crystal & symmetry & method & maximum longitudinal piezoelectric strain coefficient [pC/N] \\
\hline
Am3LaO12Sc4 & Pm & ML-r²SCAN & 3.0 \\
Cd2TaN3 & Cmc21 & ML-r²SCAN & 12.2 \\
Zn2Cd3Hg3O8 & R3m & ML-r²SCAN & 10.8 \\
Cu3S3TeV & R3m & ML-r²SCAN & 3.4 \\